Output of a DFT surrogate for known or invented materials

We ran ML-r2SCAN+U on W3In2Cr2Zn2O16 in P-1 and found that its Poisson's ratio is 0.302.

When Pd2Ir4Cu4Sc9O in P4/mmm is calculated with ML-r2SCAN, the Poisson's ratio is 0.326.